Please note that all values here are machine-learned estimates of the indicated method's results, not actual calculations or measurements. Some random noise has been added.

Note on the vacancy-dopant cluster S3V in diamond-cubic Ge (Fd-3m) with the Nb interstitial attached: neutral-interstitial binding energy with ML-predicted HSE06 is about 2.19 eV.
Estimated attachment energy (one extra neutral interstitial joining a neutral cluster, positive if bound) for a complex of one vacancy and two B on adjoining lattice sites in α-germanium with the Nb_i defect attached (ML-predicted HSE06): 4.3 eV.
ML-predicted HSE06 | interstitial Li bound to a complex of one vacancy and two In on adjoining lattice sites in α-Ge | capture energy (drop in energy on adding one neutral interstitial to the neutral cluster) | 0.9 eV
For a monovacancy with two Bi substituted in its first shell in diamond cubic elemental silicon (No. 227) with one Ta atom in an interstitial position attached, the trap binding energy (last interstitial only, all species neutral, positive if trapped) expected from ML-predicted HSE06 is 2.2 eV.
Our ML-predicted HSE06 estimate of the E_bind (positive = bound) for neutral defects for a S–N defect pair (S_{Si}–N_{i}) in zinc-blende SiGe (an ordered alloy) is 1.0 eV.
With the ML-predicted HSE06 functional, the binding energy of the complex for neutral defects (positive means attraction) for substitutional copper neighboring substitutional hafnium in Ge works out to 0.75 eV.
Checked the ML-predicted HSE06 binding energy of the complex (isolated defects minus complex) for neutral pair from neutral constituents for the N-Cd pair (N<sub>Si</sub>–Cd<sub>Ge</sub>) in zinc-blende SiGe (long-range-ordered alloy) and got about 2.19 eV.
The value we adopt for the ML-predicted HSE06 E_b (> 0 is attractive) for neutral pair from neutral constituents of a Niᵢ-Zrᵢ pair in germanium (Ge) is 1.40 eV.
At the ML-predicted HSE06 level, the incremental interstitial binding energy for the N3V cluster in Si with a single Nb interstitial attached (remark: all defects neutral) is 1.83 eV.
For the cluster binding energy (isolated neutral vacancy and dopants minus the neutral cluster) of the dopant-decorated vacancy GeP3V in diamond cubic Si (Fd-3m), ML-predicted HSE06 yields 5.6 eV.
Evaluating the binding energy Eb (positive means attraction) for neutral pair from neutral constituents for Pt at an interstitial site complexed with Pt at an interstitial site in zinc blende Si0.5Ge0.5 (F-43m, ordered alloy structure) with ML-predicted HSE06 gives about 0.99 eV.
The predicted association energy (isolated defects minus complex) for neutral pair from neutral constituents for a cobalt interstitial complexed with a substitutional tellurium atom in Ge, using ML-predicted HSE06, is 0.80 eV.
